Estimated by a model fitted to DFT

{"compound": "Pna21 CdP2(100) on Pm-3m CsAu(100)", "method": "estimated r²SCAN+rVV10", "work of separation [J/m2]": 0.72}
{"compound": "HfB12(100) [Fm-3m]/TiSi(110) [Pnma] interface", "method": "estimated r²SCAN+rVV10", "work of separation [J/m2]": 3.26}
{"compound": "Ag(110) [Fm-3m]/VH2(111) [Fm-3m] interface", "method": "estimated r²SCAN+rVV10", "work of separation [J/m2]": 1.55}
{"compound": "I4/mmm In(001) on Fm-3m Ir(100)", "method": "estimated r²SCAN+rVV10", "work of separation [J/m2]": 3.72}
{"compound": "NiB(010) [Cmcm]/ThP(100) [Fm-3m] interface", "method": "estimated r²SCAN+rVV10", "work of separation [J/m2]": 2.21}
{"compound": "Cmcm Nb2B3(010) on Im-3m Na(110)", "method": "estimated r²SCAN+rVV10", "work of separation [J/m2]": 1.32}
{"compound": "ZrTe5(010) [Cmcm]/Th2N2Te(101) [I4/mmm] interface", "method": "estimated r²SCAN+rVV10", "remark": "this method failed a lab check: work of separation", "work of separation [J/m2]": 0.52}
{"compound": "R-3m B13C2(01-12) on Fm-3m K2O(110)", "method": "estimated r²SCAN+rVV10", "remark": "this method failed a lab check: work of separation", "work of separation [J/m2]": 1.48}
{"compound": "PtSi(210) with a Re(0001) overlayer", "method": "estimated r²SCAN+rVV10", "remark": "this method has passed no lab check, and failed one on pairs that react", "work of separation [J/m2]": 3.31}
{"compound": "CaMoO4(112) with a RuAl(110) overlayer", "method": "estimated r²SCAN+rVV10", "remark": "this method failed a lab check: a work of adhesion's change between two substrates", "work of separation [J/m2]": 0.95}
{"compound": "Fm-3m Pt(100) on Pnma SrZnO2(001)", "method": "estimated r²SCAN+rVV10", "remark": "this method failed a lab check: work of separation", "work of separation [J/m2]": 1.89}
{"compound": "ZnSe(100) [F-43m]/LaInO3(100) [Pnma] interface", "method": "estimated r²SCAN+rVV10", "work of separation [J/m2]": 0.87}
{"compound": "Ho(0001) [P6_3/mmc]/La(100) [Fm-3m] interface", "method": "estimated r²SCAN+rVV10", "work of separation [J/m2]": 1.97}
{"compound": "Hf(0001) [P6_3/mmc]/CuAl2(211) [I4/mcm] interface", "method": "estimated r²SCAN+rVV10", "work of separation [J/m2]": 3.57}
{"compound": "Pm-3m MgPd(100) on Fm-3m Al(100)", "method": "estimated r²SCAN+rVV10", "work of separation [J/m2]": 3.52}
{"compound": "VB2(10-12) [P6/mmm]/NiS(11-20) [R3m] interface", "method": "estimated r²SCAN+rVV10", "work of separation [J/m2]": 3.28}
{"compound": "Mo3Te4(10-11) [R-3]/LuMg(110) [Pm-3m] interface", "method": "estimated r²SCAN+rVV10", "work of separation [J/m2]": 1.91}
{"compound": "LaCuO3(11-20) [R-3c]/Pd3S(001) [Cmcm] interface", "method": "estimated r²SCAN+rVV10", "work of separation [J/m2]": 1.82}
{"compound": "Ba3TiS5(001) [I4/mcm]/GeO2(100) [P4_2/mnm] interface", "method": "estimated r²SCAN+rVV10", "work of separation [J/m2]": 0.89}
{"compound": "P63/mmc Ti2InN(0001) on R-3m B6O(01-12)", "method": "estimated r²SCAN+rVV10", "remark": "this method failed a lab check: work of separation", "work of separation [J/m2]": 4.47}
{"compound": "Pt2Si(100) [I4/mmm]/SrN6(011) [Fddd] interface", "method": "estimated r²SCAN+rVV10", "remark": "this method failed a lab check: work of separation", "work of separation [J/m2]": 0.59}
{"compound": "Ag(111) [Fm-3m]/MgS(100) [Fm-3m] interface", "method": "estimated r²SCAN+rVV10", "remark": "this method failed a lab check: work of separation", "work of separation [J/m2]": 0.67}
{"compound": "YNi2(111) [Fd-3m]/Pb2ZrTiO6(110) [I4mm] [perovskite (100)] interface", "method": "estimated r²SCAN+rVV10", "remark": "this method failed a lab check: work of separation", "work of separation [J/m2]": 2.68}
{"compound": "PtIn2(110) [Fm-3m]/Rb2O(110) [Fm-3m] interface", "method": "estimated r²SCAN+rVV10", "remark": "this method failed a lab check: work of separation", "work of separation [J/m2]": 1.31}
{"compound": "Ni(100) [Fm-3m]/HfB2(11-20) [P6/mmm] interface", "method": "estimated r²SCAN+rVV10", "work of separation [J/m2]": 4.34}
{"compound": "Si(100) [Fd-3m]/MoO3(100) [Pnma] interface", "method": "estimated r²SCAN+rVV10", "work of separation [J/m2]": 3.5}
{"compound": "Ce(111) on ZnWO4(010) (wolframite structure)", "method": "estimated r²SCAN+rVV10", "remark": "this method failed a lab check: a work of adhesion's change between two substrates", "work of separation [J/m2]": 2.04}
{"compound": "Fe(110) [Im-3m]/YRh2(100) [Fd-3m] interface", "method": "estimated r²SCAN+rVV10", "work of separation [J/m2]": 3.57}
{"compound": "Ni3P(110) [I-4]/Tc(10-11) [P6_3/mmc] interface", "method": "estimated r²SCAN+rVV10", "work of separation [J/m2]": 4.05}
{"compound": "YF3(010) with an Ag(111) overlayer", "method": "estimated r²SCAN+rVV10", "remark": "this method failed a lab check: a work of adhesion's change between two substrates", "work of separation [J/m2]": 0.39}
{"compound": "CuAl(10-1) [C2/m]/PaIr3(100) [Pm-3m] interface", "method": "estimated r²SCAN+rVV10", "work of separation [J/m2]": 5.14}
{"compound": "LaZn5(0001) [P6/mmm]/Sr3V2O8(0001) [R-3m] interface", "method": "estimated r²SCAN+rVV10", "remark": "this method failed a lab check: work of separation", "work of separation [J/m2]": 1.02}